Estimated by a model fitted to DFT

{"compound": "P-3m1 SiTe2(0001) on F-43m BP(111)B", "method": "ML-predicted r2SCAN+rVV10", "remark": "this method failed a lab check: work of separation", "W_sep [J/m²]": 0.68}
{"compound": "MnPt(101)/InP(100) stack", "method": "ML-predicted r2SCAN+rVV10", "remark": "this method failed a lab check: work of separation", "W_sep [J/m²]": 2.16}
{"compound": "Na(110)/HoAuSn(110) stack", "method": "ML-predicted r2SCAN+rVV10", "remark": "this method failed a lab check: work of separation", "W_sep [J/m²]": 1.2}
{"compound": "LaMg₃(111)/CaHCl(001) stack", "method": "ML-predicted r2SCAN+rVV10", "remark": "this method failed a lab check: work of separation", "W_sep [J/m²]": 0.27}
{"compound": "P63/mmc Nb2GaC(0001) on I4/mcm Pt3Ge(211)", "method": "ML-predicted r2SCAN+rVV10", "W_sep [J/m²]": 5.13}
{"compound": "SrCl₂(110)/trigonal GeO₂(10-11) stack", "method": "ML-predicted r2SCAN+rVV10", "W_sep [J/m²]": 1.02}
{"compound": "P21/c Pd7Se2(10-1) on Fd-3m LaNi2(110)", "method": "ML-predicted r2SCAN+rVV10", "W_sep [J/m²]": 3.29}
{"compound": "Fm-3m Ba2MgWO6(110) on Fm-3m BaO(100)", "method": "ML-predicted r2SCAN+rVV10", "W_sep [J/m²]": 0.51}
{"compound": "P-3m1 Sc2C(01-11) on Pm-3m HoMg(110)", "method": "ML-predicted r2SCAN+rVV10", "W_sep [J/m²]": 2.05}
{"compound": "LaRh(010)/RuAs₂(010) stack", "method": "ML-predicted r2SCAN+rVV10", "remark": "this method failed a lab check: work of separation", "W_sep [J/m²]": 2.09}
{"compound": "P63/mmc Co(10-10) on Pm-3m ThRh3(110)", "method": "ML-predicted r2SCAN+rVV10", "W_sep [J/m²]": 4.44}
{"compound": "Rb₂P₃(001)/AuBr(001) stack", "method": "ML-predicted r2SCAN+rVV10", "W_sep [J/m²]": 0.45}
{"compound": "YGa₂(0001)/SrIn₂P₂(0001) stack", "method": "ML-predicted r2SCAN+rVV10", "remark": "this method failed a lab check: work of separation", "W_sep [J/m²]": 3.03}
{"compound": "hexagonal YSi₂(10-11)/YScO₃(100) stack", "method": "ML-predicted r2SCAN+rVV10", "remark": "this method failed a lab check: work of separation", "W_sep [J/m²]": 1.39}
{"compound": "Al(100)/AuSn(0001) stack", "method": "ML-predicted r2SCAN+rVV10", "W_sep [J/m²]": 2.35}
{"compound": "Ag(111)/Ca₃AsN(110) stack", "method": "ML-predicted r2SCAN+rVV10", "remark": "this method failed a lab check: work of separation", "W_sep [J/m²]": 0.98}
{"compound": "Fm-3m LiF(100) on F-43m CdS(100)", "method": "ML-predicted r2SCAN+rVV10", "W_sep [J/m²]": 0.38}
{"compound": "interface between Sb(0001) and PtCoO₂(01−12) (delafossite structure)", "method": "ML-predicted r2SCAN+rVV10", "remark": "this method has passed no lab check, and failed one on pairs that react", "W_sep [J/m²]": 0.87}
{"compound": "GdGaO₃(110)/LiO(0001) stack", "method": "ML-predicted r2SCAN+rVV10", "W_sep [J/m²]": 1.6}
{"compound": "Fm-3m YH2(111) on Pn-3m SiC2N4(111)", "method": "ML-predicted r2SCAN+rVV10", "remark": "this method failed a lab check: work of separation", "W_sep [J/m²]": 1.2}
{"compound": "Cmcm NiB(111) on F-43m YPtSb(100)", "method": "ML-predicted r2SCAN+rVV10", "remark": "this method failed a lab check: work of separation", "W_sep [J/m²]": 2}
{"compound": "TiAl₃(112)/CoPt(100) stack", "method": "ML-predicted r2SCAN+rVV10", "W_sep [J/m²]": 4.07}
{"compound": "BiOBr(001)/RbLaS₂(10-14) stack", "method": "ML-predicted r2SCAN+rVV10", "W_sep [J/m²]": 0.32}
{"compound": "ZrRu(100)/PrPt₂(111) stack", "method": "ML-predicted r2SCAN+rVV10", "W_sep [J/m²]": 3.88}
{"compound": "interface between Be(0001) and YTaO₄(010) (M′-fergusonite structure)", "method": "ML-predicted r2SCAN+rVV10", "remark": "this method failed a lab check: a work of adhesion's change between two substrates", "W_sep [J/m²]": 0.7}
{"compound": "W₂B(211)/Cs(110) stack", "method": "ML-predicted r2SCAN+rVV10", "W_sep [J/m²]": 1}
{"compound": "hexagonal CdS(10-10)/Lu₂SiO₅(10-1) stack", "method": "ML-predicted r2SCAN+rVV10", "W_sep [J/m²]": 0.7}
{"compound": "interface between Tl(0001) and B-terminated ScB₂(0001) (aluminium diboride structure)", "method": "ML-predicted r2SCAN+rVV10", "remark": "this method has passed no lab check, and failed one on pairs that react", "W_sep [J/m²]": 1.96}
{"compound": "tetragonal MoO₂(100)/TaNi₂(001) stack", "method": "ML-predicted r2SCAN+rVV10", "W_sep [J/m²]": 2.21}
{"compound": "Au(001) on ZnTiO3(10−14) (ilmenite structure)", "method": "ML-predicted r2SCAN+rVV10", "remark": "this method failed a lab check: a work of adhesion's change between two substrates", "W_sep [J/m²]": 0.78}
{"compound": "R-3m Sb(0001) on Fm-3m TiC(100)", "method": "ML-predicted r2SCAN+rVV10", "W_sep [J/m²]": 0.7}
{"compound": "TiC(100)/Ir₂P(110) stack", "method": "ML-predicted r2SCAN+rVV10", "W_sep [J/m²]": 2.79}